Surrogate-model predictions

* monoclinic ZrO2 [P21/c], Mg on Zr's site next to Y on Zr's site: surrogate DFT-HSE06 binding energy of the complex for (Mg_Zr-Y_Zr) (q = +1) from Mg_Zr (q = +1) + Y_Zr (q = 0) (positive if bound) 0.9 eV